Machine-learning estimates, not calculations

Q: What does ML-predicted HSE06 give for the (C_N + Mg_Si) complex in beta-silicon nitride?
A: The binding energy (C_N⁰ + Mg_Si²⁻ -> (C_N–Mg_Si)²⁻, isolated defects minus complex) is -0.33 eV.

Q: What does estimated HSE06 give for interstitial Li next to interstitial O in β-Ga2O3 [C2/m] (remark: shallow levels aren't counted)?
A: The (+/-) level relative to the valence band maximum is 2.61 eV.

Q: What does ML-estimated HSE06 give for the (Si_C + Fᵢ) complex in cubic diamond (carbon)?
A: The binding energy (neutral pair from neutral constituents, isolated defects minus complex) is 0.55 eV.

Q: What does ML-estimated HSE06 give for the (Ba_In + Sn_Ga) complex in IGZO [P2/m, monoclinic] (ordered alloy structure) (remark: shallow levels aren't counted)?
A: The (2+/+) level relative to the valence band maximum is 0.22 eV.

Task: estimate the estimated HSE06 result for the (Al_Ga + Te_As) complex in zinc-blende gallium(III) arsenide [F4̄3m, cubic].
Answer: binding energy (Al_Ga⁰ + Te_As⁺ -> (Al_Ga–Te_As)⁺, isolated defects minus complex) -0.01 eV

Q: What does ML-r2SCAN give for migration of the germanium interstitial in zinc-blende boron arsenide (charge state +2)?
A: The migration barrier is 1.94 eV.

Q: What does ML-HSE06 give for a pair made of a Zn atom occupying a B lattice site and a S atom occupying a N lattice site in h-boron nitride?
A: The binding energy (neutral pair from neutral constituents, isolated defects minus complex) is 5.11 eV.

Task: estimate the ML-predicted HSE06 result for the (C_Sn + Zr_Sn) complex in tetragonal stannous oxide (remark: shallow levels aren't counted).
Answer: (2+/0) level relative to the valence band maximum 0.21 eV

Task: estimate the estimated HSE06 result for the (B_Si + Na_Si) complex in zircon-type ZrSiO₄ (remark: shallow levels aren't counted).
Answer: (-/2-) level relative to the valence band maximum 1.97 eV

Q: What does estimated HSE06 give for migration of the zirconium interstitial in corundum aluminium oxide (charge state 0)?
A: The migration barrier is 2.26 eV.

Task: estimate the ML-r2SCAN result for migration of the zirconium interstitial in garnet Y₃Al₅O₁₂ (charge state +4).
Answer: migration barrier 1.67 eV

Task: estimate the estimated HSE06 result for the (In_Sc + Zn_Sc) complex in cubic scandium(III) oxide.
Answer: binding energy (In_Sc⁺ + Zn_Sc⁺ -> (In_Sc–Zn_Sc)²⁺, isolated defects minus complex) 0.19 eV